Rough figures, taken from calculations and perturbed at random.

Going by approximate r²SCAN with HSE06 band edges, the Schottky barrier Φ_p for the GaN(0001)/V3Rh interface (remark: this method failed its lab check) should be about 3.32 eV.
In the case of the complex formed by an Y substitutional on Hf and a W substitutional on Hf in monoclinic ordered Hf0.5Zr0.5O2 (Pc, monoclinic, chemically ordered alloy) (remark: some electrons of W_Hf–Y_Hf(-4) may be the host's own; some electrons of W_Hf(-3) may be the host's own), the association energy (energy cost of separating the pair) for W_Hf (q = -3) + Y_Hf (q = -1) ⇌ (W_Hf–Y_Hf) (q = -4) from approximate HSE06 is -0.2 eV.
For rhombohedral GeSb2Te4(0001) deposited on trigonal BaMg2Bi2(0001), the approximate r²SCAN+rVV10 with HSE06 band edges conduction band step from BaMg2Bi2 to GeSb2Te4 is about -0.51 eV.
Method: approximate r²SCAN; property: lowest energy found at a separation of 3.08 Å relative to the nearest-neighbor pair (charge state -3); structure: the complex formed by a Li substitutional on Al and a C substitutional on N in aluminum nitride (remark: C_N–Li_Al can rearrange into a lower defect); value: -0.80 eV.
Evaluating the metastable trap level E_t − E_v (3-/2-) for C on Al's site next to Ti on Al's site in alpha-Al2O3 (R-3c) (remark: C_Al–Ti_Al(-3) has rearranged away from the named sites) with approximate r²SCAN gives 4.79 eV.
The entry for the Si/Si0.25Ge0.625Sn0.125 heterojunction on Si0.75Ge0.25(001) records the approximate HSE06+SOC conduction band step from Si to Si0.25Ge0.625Sn0.125 as 0.34 eV.
With exchange and correlation described by approximate r²SCAN, the E_mig along [0 1 0] for Sb interstitial migration in orthorhombic yttrium trifluoride (Pnma, orthorhombic, +3 charge state) is 0.52 eV.
System: the complex formed by an O-site vacancy and a Lu substitutional on Hf in monoclinic hafnium dioxide (P21/c, monoclinic); functional: approximate PBE0; trap level E_t − E_v (-/0): 4.99 eV.
Estimated energy of segregation from the bulk for S substituting for Si in atomic plane 3 of the interface between amorphous Ti0.50(Si,Ge)0.50 and Si0.5Ge0.5 (site 2, coordinated by 1 Ge and 3 Si, sample 13) (approximate HSE06+SOC): about -2.0 eV.
Approximate r²SCAN+rVV10 with HSE06 band edges | P-43m Cu3NbSe4(110) on Pn-3m SiC2N4(110) | conduction band step from SiC2N4 to Cu3NbSe4 | about -2.42 eV
For Pt migration by the interstitial mechanism in GeO2 (P3121, α-quartz, charge +2), the E_mig along [0 0 1] at the approximate r²SCAN level of theory is about 1.75 eV.
The approximate HSE06+SOC value of the conduction band step from CdTe to Cd0.3125Mg0.6875Te for the CdTe/Cd0.3125Mg0.6875Te heterojunction on CdTe(001) is 0.5 eV.
The approximate r²SCAN value of the grain boundary segregation free energy for rhenium in nickel at 450 K is -0.19 eV.
Question: For B migration by the vacancy mechanism in SiC (P63mc, 4H, on C's site, paired with a vacancy of C, charge +1), what is the (0 0 1) in-plane migration barrier in approximate HSE06? Answer: 5.25 eV.
Modelling Cl (interstitial) at the boundary between the Si0.5Ge0.5 layer and the underlying Si(111) (1.95×10¹⁴ cm⁻²) (remark: the alloy is an ordered stand-in) with approximate r²SCAN, one finds that the transfer energy from bulk Si to bulk Si0.5Ge0.5 is about -0.28 eV.
If approximate PBE0 is used for the complex formed by an O self-interstitial and a Hf substitutional on Zr in m-zirconium oxide, the resulting trap level E_t − E_v (0/2+) is 1.33 eV.
[approximate HSE06] The interface segregation energy E_seg with respect to bulk Ge for Cu as an interstitial at the interface of Ge on Si(111) (1.95×10¹⁴ per cm²) (remark: another sort of site lies lower) is about -0.47 eV.
